Surrogate-model predictions

estimated hybrid DFT (HSE06) run on HfO₂ (hafnia) (Pca2₁), nearest-neighbor Ta(Hf)–Na(Hf) pair finished: binding energy (positive if they attract) (Na_Hf(-3) + Ta_Hf(+1) → Na_Hf–Ta_Hf(-2)) = 0.77 eV
surrogate hybrid DFT (HSE06) run on hexagonal gallium(III) nitride, nearest-neighbor Liᵢ–P(Ga) pair finished: binding energy (positive if they attract) (P_Ga(0) + Li_i(+1) → P_Ga–Li_i(+1)) = 0.58 eV
surrogate hybrid DFT (HSE06) run on sinoite (disilicon dinitride oxide), nearest-neighbor Te(O)–Cd(Si) pair finished: binding energy (positive if they attract) (Fermi level at the valence band's top) = 3.89 eV
surrogate hybrid DFT (HSE06) run on zinc-blende gallium(III) arsenide, nearest-neighbor Cᵢ–N(As) pair finished: binding energy (positive if they attract) (between neutral defects) = 1.25 eV
surrogate hybrid DFT (HSE06) run on beta-gallium(III) oxide, nearest-neighbor Hᵢ–Na(Ga) pair finished: binding energy (positive if they attract) (Fermi level at the host's own trapped hole's level) = 0.5 eV
ML-hybrid DFT (HSE06) run on 2H-molybdenum disulphide, nearest-neighbor Ti(Mo)–Al(Mo) pair finished: binding energy (positive if they attract) (Al_Mo(-1) + Ti_Mo(0) → Al_Mo–Ti_Mo(-1)) = 0.2 eV
estimated hybrid DFT (HSE06) run on zinc-blende indium(III) phosphide (F4̄3m), nearest-neighbor La(In)–La(In) pair finished: binding energy (positive if they attract) (between neutral defects) = -0.07 eV
surrogate hybrid DFT (HSE06) run on rutile germania (P4₂/mnm), nearest-neighbor O(Ge)–Na(Ge) pair finished: binding energy (positive if they attract) (Na_Ge(-1) + O_Ge(+2) → Na_Ge–O_Ge(+1)) = 2.76 eV
ML-predicted hybrid DFT (HSE06) run on HfZrO₄ (HZO) (Pc), nearest-neighbor Zn(Hf)–Na(Hf) pair, ordered arrangement of the alloy atoms finished: binding energy (positive if they attract) (Na_Hf(-1) + Zn_Hf(-2) → Na_Hf–Zn_Hf(-3)) = 0.58 eV
estimated hybrid DFT (HSE06) run on rock-salt magnesia, nearest-neighbor Crᵢ–Zr(Mg) pair finished: binding energy (positive if they attract) (Zr_Mg(+2) + Cr_i(+2) → Zr_Mg–Cr_i(+4)) = -1.57 eV
surrogate hybrid DFT (HSE06) run on A-type lanthana, nearest-neighbor Ta(La)–Nb(La) pair finished: binding energy (positive if they attract) (between neutral defects) = 0.49 eV
ML-hybrid DFT (HSE06) run on c-boron arsenide, nearest-neighbor Coᵢ–Si(B) pair finished: binding energy (positive if they attract) (Fermi level at mid-gap) = -0.55 eV